Within ML-DFT-r2SCAN, Co4AlRh4 (191) (Cmmm, No. 65) is found to have an adsorption energy E_ads of O at the r2SCAN level of -0.38 eV.

The (110) surface of Ho3Mn6Si2 (Im-3m) was studied in ML-RPBE, where its E_ads(N) from RPBE equals -2.25 eV.